- Zr₂TiIr₂In₃ in Amm2, no. 38: ML-r²SCAN reflectivity at the dip wavelength 50.1 %
- HfMg₃Ga₂Rh in Cmcm, no. 63: ML-r²SCAN reflectivity at the dip wavelength 50.9 %
- CaPd2Al in P63/mmc: ML-r²SCAN reflectivity at the dip wavelength 39.1 %
- Sb₄TeS₂ in R-3m, no. 166: ML-r²SCAN+rVV10 reflectivity at the dip wavelength 51.7 %
- Dy4AuCd in F-43m: ML-r²SCAN reflectivity at the dip wavelength 51.2 %
- Zn2Fe2Ag2Sn2Pd9 in F-43m: ML-r²SCAN reflectivity at the dip wavelength 50.7 %
- MoPtB in Cmcm, no. 63: ML-r²SCAN reflectivity at the dip wavelength 55.6 %
- Hf3RhRu2In2Sn in Amm2: ML-r²SCAN reflectivity at the dip wavelength 44.6 %
- FeCu4Ni12OsPd2 in Immm: ML-r²SCAN reflectivity at the dip wavelength 62.4 %
- InMg3 in Pm-3m: ML-r²SCAN reflectivity at the dip wavelength 78.2 %
- MgPd2Al in P4/mmm: ML-r²SCAN reflectivity at the dip wavelength 30.1 %
- Zr₃Co₂Cu in P4/mmm, no. 123: ML-r²SCAN reflectivity at the dip wavelength 42.6 %
- BaLaZnTe₃ in Pnma, no. 62: ML-r²SCAN+rVV10 reflectivity at the dip wavelength 20.5 %
- FPdCu₂Ga₄ in R-3m, no. 166: ML-r²SCAN reflectivity at the dip wavelength 58.4 %
- Y₅CaTe₄ in I4/mmm, no. 139: ML-r²SCAN+rVV10 reflectivity at the dip wavelength 19.2 %
- Ba₂Tb₃Al₆CuPd in P-3m1, no. 164: ML-r²SCAN reflectivity at the dip wavelength 48.9 %
- Cu6ZnGe in Pmm2: ML-r²SCAN reflectivity at the dip wavelength 45.4 %
- Sc4Ge3Bi2Pt2Au2 in F-43m: ML-r²SCAN reflectivity at the dip wavelength 45.4 %
- LaMgRh in P-62m: ML-r²SCAN reflectivity at the dip wavelength 52.1 %
- Sr2Nb3Tc6SnAu in P21/m: ML-r²SCAN reflectivity at the dip wavelength 51.2 %
- Y₃₀Mg₂Al₉Pt in P3m1, no. 156: ML-r²SCAN reflectivity at the dip wavelength 50.7 %
- SrMgPd₂Si₂ in P-3m1, no. 164: ML-r²SCAN reflectivity at the dip wavelength 27.8 %
- SmAuAs₂ in Cmce, no. 64: ML-r²SCAN reflectivity at the dip wavelength 46.3 %
- La5Ni4As6 in C2/m: ML-r²SCAN+rVV10 reflectivity at the dip wavelength 36.9 %